ML estimates for real and hypothetical materials (not simulated directly).

With ML-r²SCAN, we obtain for Y4NiSi in I422 a reflectance (550 nm) of 50 %.
With ML-r²SCAN, we obtain for LaIrCo3B in P6/mmm a reflectance (550 nm) of 55 %.
With ML-r²SCAN, we obtain for Nb2PbIr5 in Pbam a reflectance (550 nm) of 59 %.
Calculations on Ir2Ag8Zn in C2/m with ML-r²SCAN yield a reflectance (550 nm) of 63 %.
Calculations on TiRu2Cu5 in I4/mmm with ML-r²SCAN yield a reflectance (550 nm) of 64 %.
Calculations on Y4RuGa12 in Im-3m with ML-r²SCAN yield a reflectance (550 nm) of 56 %.
Calculations on Am2Nb2O7 in Fd-3m with ML-r²SCAN yield a reflectance (550 nm) of 14 %.
Calculations on Mg3AuSn in Pmma with ML-r²SCAN yield a reflectance (550 nm) of 75 %.
With ML-r²SCAN, we obtain for In3Ir10PbW in P63/mmc a reflectance (550 nm) of 61 %.
Calculations on Sr2InZn16 in P2/m with ML-r²SCAN yield a reflectance (550 nm) of 72 %.
Calculations on HfGa3B4Ir9Ru3 in C2/m with ML-r²SCAN yield a reflectance (550 nm) of 52 %.
With ML-r²SCAN, we obtain for ScPdGa2 in Cmcm a reflectance (550 nm) of 52 %.
Calculations on Mn4CuS8 in F-43m with ML-r²SCAN yield a reflectance (550 nm) of 38 %.
Calculations on Pd3AuAs in C2/m with ML-r²SCAN yield a reflectance (550 nm) of 55 %.
With ML-r²SCAN, we obtain for Y2Sc6V in P-3m1 a reflectance (550 nm) of 50 %.
Calculations on Co8Cu in I4/mmm with ML-r²SCAN yield a reflectance (550 nm) of 63 %.
Calculations on Ta7Al3CuN2 in P1 with ML-r²SCAN yield a reflectance (550 nm) of 52 %.
Calculations on TaCuSn in P21/m with ML-r²SCAN yield a reflectance (550 nm) of 53 %.
Calculations on Lu2Au3Al5 in Cmc21 with ML-r²SCAN yield a reflectance (550 nm) of 54 %.
With ML-r²SCAN, we obtain for Ba6Mg5Zn in Cmmm a reflectance (550 nm) of 55 %.
Calculations on Sc6MgTe2 in P-62m with ML-r²SCAN yield a reflectance (550 nm) of 45 %.
With ML-r²SCAN, we obtain for BaOs2Ni2 in Fddd a reflectance (550 nm) of 56 %.
Calculations on BaLa2Ag2Te2 in R-3m with ML-r²SCAN yield a reflectance (550 nm) of 29 %.
Calculations on Sr4In15Ga in P4/mmm with ML-r²SCAN yield a reflectance (550 nm) of 81 %.
With ML-r²SCAN, we obtain for In9Zn2Sb in P4/mmm a reflectance (550 nm) of 88 %.
With ML-r²SCAN, we obtain for Y9Sc6Zn13Ag4Rh2 in P-3m1 a reflectance (550 nm) of 51 %.
Calculations on Pt2Al2In3 in Cmmm with ML-r²SCAN yield a reflectance (550 nm) of 63 %.
With ML-r²SCAN, we obtain for Y2PSe in R-3m a reflectance (550 nm) of 14 %.
With ML-r²SCAN, we obtain for YZrAlSi7 in P3m1 a reflectance (550 nm) of 53 %.
With ML-r²SCAN, we obtain for Mg2Ir5P3 in Ibam a reflectance (550 nm) of 47 %.
With ML-r²SCAN, we obtain for ZnCaGe2Si2 in P63/mmc a reflectance (550 nm) of 50 %.
Calculations on TiNbPt4 in C2/m with ML-r²SCAN yield a reflectance (550 nm) of 52 %.